# Neural-network predictions (not simulated directly)

ML-r2SCAN+U+rVV10 and HSE06 run on Nb2SeF8 (space group P1, No. 1) finished: phonon contribution to the static permittivity = 3.71
ML-r2SCAN run on Ra3Si4P6 (space group P21/m, No. 11) finished: phonon contribution to the static permittivity = 9.2
ML-r2SCAN run on Sr(IO3)2 (space group Fdd2) finished: phonon contribution to the static permittivity = 5.5
ML-r2SCAN run on La2K4P6AtO23 (space group P21, No. 4) finished: phonon contribution to the static permittivity = 5.6
ML-r2SCAN run on Ag4Cu3I5O (space group R3, No. 146) finished: phonon contribution to the static permittivity = 3.95
ML-r2SCAN and r2SCAN+rVV10 run on AuRbSeS (space group C2, No. 5) finished: phonon contribution to the static permittivity = 2.21
ML-r2SCAN+rVV10 and HSE06 run on IrCs2OCl5 (space group Cmcm, No. 63) finished: phonon contribution to the static permittivity = 2.55
ML-r2SCAN run on CaTi2GeO6 (space group Amm2) finished: phonon contribution to the static permittivity = 10.8
ML-r2SCAN run on NaBa4CaO4(TiO3)2 (space group I-42m) finished: phonon contribution to the static permittivity = 16.4
ML-r2SCAN and r2SCAN+rVV10 run on neptunium pentafluoride (NpF5) (space group C2/c, No. 15) finished: phonon contribution to the static permittivity = 4.56
ML-r2SCAN and r2SCAN+rVV10 run on iron tellurate (Fe2TeO6) (space group C2/m, No. 12) finished: phonon contribution to the static permittivity = 10.0
ML-r2SCAN run on La3(SeO3)4F (space group P63mc) finished: phonon contribution to the static permittivity = 6.0
ML-r2SCAN+U and HSE06 run on FeInF6 (space group R-3) finished: phonon contribution to the static permittivity = 4.45
ML-r2SCAN+U and HSE06 run on NbLa2LiO6 (space group P21/c, No. 14) finished: phonon contribution to the static permittivity = 30.2
ML-r2SCAN run on BiLaO3 (space group R3c, No. 161) finished: phonon contribution to the static permittivity = 18.9
ML-r2SCAN and HSE06 run on ordered LiMgMo0.75W0.25N3 (space group Pm, No. 6) finished: phonon contribution to the static permittivity = 5.6
ML-r2SCAN run on Y3Ta6IrPb3O24 (space group R-3c) finished: phonon contribution to the static permittivity = 53
ML-r2SCAN run on ZnTe4PdO12 (space group Pm-3m, No. 221) finished: phonon contribution to the static permittivity = 17.7
ML-r2SCAN+U and HSE06 run on NiCaBaF7 (space group P21/c, No. 14) finished: phonon contribution to the static permittivity = 5.7
ML-PBEsol+U run on BaFeCl4 (space group Cc) finished: phonon contribution to the static permittivity = 5.6
ML-r2SCAN run on V2CrFeO8 (space group C2/m, No. 12) finished: phonon contribution to the static permittivity = 9.0
ML-r2SCAN and r2SCAN+rVV10 run on Li2FrTeCl2 (space group P21/m, No. 11) finished: phonon contribution to the static permittivity = 4.16
ML-r2SCAN run on Bi2Ca3O6 (space group Pmc21, No. 26) finished: phonon contribution to the static permittivity = 13.5
ML-r2SCAN run on Zn3Sr2As2O2 (space group I4/mmm, No. 139) finished: phonon contribution to the static permittivity = 14.5